Rough figures, taken from calculations and perturbed at random

With approximate HSE06, we obtain for the 1NN complex of the F-on-O substitution with substitutional Y on the Al site in sapphire (Al2O3) a binding energy (positive if they attract) (Fermi level at the valence band's top) of -0.39 eV.
Calculations on carbon replacing a nitrogen atom paired with a silicon atom occupying a boron site in cubic BN with approximate HSE06 yield a binding energy for all-neutral constituents of 6.25 eV.